Crystal, Method, Remark, Result
"PbGe0.75Zr0.25O3–KTaO3 heterointerface, strained to AgTaO3 (001)", an ML model of a dielectric-dependent hybrid + SOC, this method failed a lab check, E_c(KTaO3) - E_c(PbZr0.25Ge0.75O3) -0.27 eV
β-Al1.5In0.25Ga0.25O3/β-Al0.75In0.5Ga0.75O3 on β-Al1.25Ga0.75O3(010), an ML model of a dielectric-dependent hybrid + SOC, this method failed a lab check, E_c(β-Al0.75In0.5Ga0.75O3) - E_c(β-Al1.5In0.25Ga0.25O3) -1.13 eV
SrZr0.5Sn0.5O3/NaNbO3 on KTaO3(001), an ML model of a dielectric-dependent hybrid + SOC, this method failed a lab check, E_c(NaNbO3) - E_c(SrZr0.5Sn0.5O3) -3.00 eV
"Ca0.5Sr0.5TiO3–LaLu0.5Al0.5O3 heterointerface, strained to GdScO3 (001)", an ML model of a dielectric-dependent hybrid + SOC, this method failed a lab check, E_c(LaAl0.5Lu0.5O3) - E_c(Sr0.5Ca0.5TiO3) 3.03 eV
"LaGa0.75Al0.25O3–SrHf0.5Zr0.5O3 heterointerface, strained to BiAlO3 (001)", an ML model of a dielectric-dependent hybrid + SOC, this method failed a lab check, E_c(SrZr0.5Hf0.5O3) - E_c(LaAl0.25Ga0.75O3) -0.05 eV
"NaNbO3–KTaO3 heterointerface, strained to LaScO3 (001)", an ML model of a dielectric-dependent hybrid + SOC, this method failed a lab check, E_c(KTaO3) - E_c(NaNbO3) 0.43 eV
"LaSc0.5Al0.5O3–SrTi0.25Sn0.75O3 heterointerface, strained to Ba0.5Pb0.5Zr0.5Sn0.5O3 (001)", an ML model of a dielectric-dependent hybrid + SOC, this method failed a lab check, E_c(SrSn0.75Ti0.25O3) - E_c(LaAl0.5Sc0.5O3) -1.54 eV
β-AlIn0.5Ga0.5O3/β-Al0.5In0.5GaO3 on β-Al0.25In0.25Ga1.5O3(010), an ML model of a dielectric-dependent hybrid + SOC, this method failed a lab check, E_c(β-Al0.5In0.5GaO3) - E_c(β-AlIn0.5Ga0.5O3) -0.14 eV
"SrZrO3–Na0.5K0.5SbO3 heterointerface, strained to BaSn0.25Ti0.75O3 (001)", an ML model of a dielectric-dependent hybrid + SOC, this method failed a lab check, E_c(K0.5Na0.5SbO3) - E_c(SrZrO3) -3.96 eV
"β-Al0.75In0.5Ga0.75O3–β-Ga1.75Al0.25O3 heterointerface, strained to β-Al1.5In0.5O3 (001)", an ML model of a dielectric-dependent hybrid + SOC, this method failed a lab check, E_c(β-Al0.25Ga1.75O3) - E_c(β-Al0.75In0.5Ga0.75O3) 0.14 eV
"β-In0.5Al1.5O3–β-Ga0.5Al1.5O3 heterointerface, strained to β-Al0.75Ga1.25O3 (001)", an ML model of a dielectric-dependent hybrid + SOC, this method failed a lab check, E_c(β-Al1.5Ga0.5O3) - E_c(β-Al1.5In0.5O3) 0.56 eV
CaZr0.75Ti0.25O3/LaInO3 on AgNbO3(001), an ML model of a dielectric-dependent hybrid + SOC, this method failed a lab check, E_c(LaInO3) - E_c(CaZr0.75Ti0.25O3) 0.50 eV
"Ca0.5Sr0.5ZrO3–Pb0.5Ba0.5SnO3 heterointerface, strained to PbHf0.75Sn0.25O3 (001)", an ML model of a dielectric-dependent hybrid + SOC, this method failed a lab check, E_c(Ba0.5Pb0.5SnO3) - E_c(Sr0.5Ca0.5ZrO3) -2.53 eV
"β-Ga1.5In0.5O3–β-Al0.75In0.5Ga0.75O3 heterointerface, strained to β-Al0.75In0.5Ga0.75O3 (010)", an ML model of a dielectric-dependent hybrid + SOC, this method failed a lab check, E_c(β-Al0.75In0.5Ga0.75O3) - E_c(β-In0.5Ga1.5O3) 0.45 eV
SrZr0.5Ti0.5O3/SrHfO3 on KTaO3(001), an ML model of a dielectric-dependent hybrid + SOC, this method failed a lab check, E_c(SrHfO3) - E_c(SrZr0.5Ti0.5O3) 1.46 eV
"BaTi0.25Hf0.75O3–CaSn0.5Hf0.5O3 heterointerface, strained to KTaO3 (001)", an ML model of a dielectric-dependent hybrid + SOC, this method failed a lab check, E_c(CaHf0.5Sn0.5O3) - E_c(BaHf0.75Ti0.25O3) 1.83 eV